Estimates for ideal, clean interfaces

With ML-r²SCAN+rVV10, we obtain for the RhSi(111) (P2<sub>1</sub>3)/Ag(111) (Fm-3m) interface a work of separation of 2.4 J m⁻².
Calculations on P4/nmm LaCuOS(001) on R-3m YOF(01-12) with ML-r²SCAN+rVV10 yield a work of separation of 0.8 J m⁻².
With ML-r²SCAN+rVV10, we obtain for Pm-3m Pd3Sn(100) on P4/nmm BaHCl(001) (remark: this method failed a lab check: work of separation) a work of separation of 0.8 J m⁻².
Calculations on Fm-3m ScSb(100) on Pnma Li3PO4(101) with ML-r²SCAN+rVV10 (remark: this method failed a lab check: work of separation) yield a work of separation of 0.5 J m⁻².
With ML-r²SCAN+rVV10, we obtain for the YAg(110) (Pm-3m)/Ni<sub>3</sub>S<sub>2</sub>(01-12) (R32) interface a work of separation of 3.2 J m⁻².
Calculations on the Cu<sub>3</sub>Al(100) (Pmmn)/TbHg(110) (Pm-3m) interface with ML-r²SCAN+rVV10 yield a work of separation of 2.4 J m⁻².
With ML-r²SCAN+rVV10, we obtain for C2221 Y3TaO7(010) on R-3m B6O(01-12) a work of separation of 1.4 J m⁻².
Calculations on the Ti<sub>2</sub>C(110) (Fd-3m)/V<sub>8</sub>N(110) (P4<sub>2</sub>/mnm) interface with ML-r²SCAN+rVV10 yield a work of separation of 4.5 J m⁻².
Calculations on Cu<sub>3</sub>Au(111)/rutile-structured TiO<sub>2</sub>(101) with ML-r²SCAN+rVV10 (remark: this method failed a lab check: a work of adhesion's change between two substrates) yield a work of separation of 1.2 J m⁻².
With ML-r²SCAN+rVV10, we obtain for the Na(110) (Im-3m)/4H SiC(10-10) interface (remark: this method failed a lab check: work of separation) a work of separation of 1.7 J m⁻².
Calculations on the W<sub>2</sub>B(101) (I4/mcm)/TaS<sub>2</sub>(0001) (P6<sub>3</sub>/mmc) interface with ML-r²SCAN+rVV10 yield a work of separation of 2.4 J m⁻².
Calculations on the Li(110) (Im-3m)/NaAlF<sub>4</sub>(010) (Cmcm) interface with ML-r²SCAN+rVV10 (remark: this method failed a lab check: work of separation) yield a work of separation of 0.3 J m⁻².
Calculations on the Y<sub>4</sub>C<sub>5</sub>(110) (Pbam)/HfC(100) (Fm-3m) interface with ML-r²SCAN+rVV10 yield a work of separation of 1.7 J m⁻².
Calculations on the ZrSiS(001) (P4/nmm)/Zn<sub>3</sub>P<sub>2</sub>(001) (P4<sub>2</sub>/nmc) interface with ML-r²SCAN+rVV10 (remark: this method failed a lab check: work of separation) yield a work of separation of 0.7 J m⁻².
With ML-r²SCAN+rVV10, we obtain for the MoP<sub>2</sub>(010) (Cmc2<sub>1</sub>)/Ca<sub>3</sub>V<sub>2</sub>O<sub>8</sub>(201) (C2/m) interface (remark: this method failed a lab check: work of separation) a work of separation of 0.6 J m⁻².
Calculations on the Zr<sub>3</sub>AlN(021) (Cmcm)/SmRh(100) (Pm-3m) interface with ML-r²SCAN+rVV10 yield a work of separation of 4.3 J m⁻².
With ML-r²SCAN+rVV10, we obtain for Cd(0001) on PdCoO2(01−12) (delafossite structure) (remark: this method has passed no lab check, and failed one on pairs that react) a work of separation of 1.3 J m⁻².
Calculations on TiAl(101)/HfC(001) with ML-r²SCAN+rVV10 (remark: this method has passed no lab check, and failed one on pairs that react) yield a work of separation of 2.5 J m⁻².
Calculations on Pnnm CaBr2(100) on P63/mmc MoS2(0001) with ML-r²SCAN+rVV10 yield a work of separation of 0.2 J m⁻².
With ML-r²SCAN+rVV10, we obtain for the Pd<sub>2</sub>B(110) (Pnnm)/Tl<sub>2</sub>O(0001) (R-3m) interface (remark: this method failed a lab check: work of separation) a work of separation of 1.2 J m⁻².
With ML-r²SCAN+rVV10, we obtain for cubic V(110)/cubic Rb2PtCl6(110) (remark: this method failed a lab check: work of separation) a work of separation of 2.1 J m⁻².
Calculations on the YPd<sub>3</sub>(100) (Pm-3m)/WC(10-11) (P-6m2) interface with ML-r²SCAN+rVV10 yield a work of separation of 3.8 J m⁻².
With ML-r²SCAN+rVV10, we obtain for the TiSi<sub>2</sub>(001) (Fddd)/CrB<sub>4</sub>(001) (Pnnm) interface a work of separation of 3.7 J m⁻².
With ML-r²SCAN+rVV10, we obtain for the Sr(10-11) (P6<sub>3</sub>/mmc)/Os(10-11) (P6<sub>3</sub>/mmc) interface a work of separation of 2.6 J m⁻².